Learned estimates of DFT results for known or invented materials (not simulated directly).

crystal; space group; system; functional; remark; ionization potential [eV]
monoclinic O3 Se1 Ti1(111̄) slab; P2₁/m; from the bulk band edges; ML-r²SCAN; -; 6.26
monoclinic Na1 O6 Pr2 Se1(010) slab; P2₁/c; from the bulk band edges; ML-HSE; 4f levels left out; 5.41
monoclinic Ga1 Ho3 Ir1 O10 Rb3(011) slab; P2₁; from the bulk band edges; ML-HSE; 4f levels left out; 4.33
monoclinic Cs2 I6 Li1 V1(221̄) slab; C2/m; from the bulk band edges; ML-r²SCAN+U+rVV10; -; 6.09
tetragonal F6 Fr1 Rb2 Sc1(001) slab; I4/m; from the bulk band edges; ML-HSE; -; 7.78
triclinic S28 Si4 Sn1 Y12(010) slab; P1; from the bulk band edges; ML-HSE; -; 6.41
monoclinic Se3 Tl4(100) slab; P2₁/c; from the bulk band edges; ML-r²SCAN+rVV10; -; 4.35
triclinic Al2 B4 Mg2 O11(011̄) slab; P1̄; from the bulk band edges; ML-HSE; -; 8.50
K2BaSnTe4; I-42m; (103) surface, from the bulk band edges; ML-r²SCAN; -; 4.15
orthorhombic Li1 O2 Rb1(010) slab; Cmme; from the bulk band edges; ML-r²SCAN; -; 2.51
monoclinic Ag2 Hg1 Se1 Si1 Te3(112̄) slab; Cc; from the bulk band edges; ML-r²SCAN+rVV10; -; 5.26
BaFe2(TeO3)4; P2/c; (10-2) surface, from the bulk band edges; ML-r²SCAN+U; -; 5.86
triclinic K2 Na1 Se4 Ti1(011̄) slab; P1̄; from the bulk band edges; ML-HSE; -; 4.67
O2H3InN4S; P21/c; (010) surface, from the bulk band edges; ML-HSE; -; 7.16
hexagonal barium oxide(112̄0) slab; P6₃/m; from the bulk band edges; ML-HSE; -; 3.55
monoclinic I2 Te2 Th1(310) slab; C2/m; from the bulk band edges; ML-r²SCAN+rVV10; -; 5.64